ML-r2SCAN+rVV10 with HSE06 band edges gives cubic KHgF3 (110) on fergusonite NdNbO4 (010) (remark: 4f levels left out) a valence band lineup (film measured from the substrate) of 0.23 eV. ML-r2SCAN+rVV10 with HSE06 band edges predicts that orthorhombic AlGaN2 (100) [wurtzite (11-20)] on SiC (111)B [F-43m] has a valence band lineup (film measured from the substrate) of -1.00 eV. ML-r2SCAN+rVV10 with HSE06 band edges predicts that P42/mbc PdSe(110) on I4/mmm Bi2O2Se(103) has a valence band lineup (film measured from the substrate) of 0.09 eV. ML-r2SCAN+rVV10 with HSE06 band edges predicts that orthorhombic Sb2Se3 (100) on tetragonal Ca2ZnN2 (001) has a valence band lineup (film measured from the substrate) of -1.03 eV.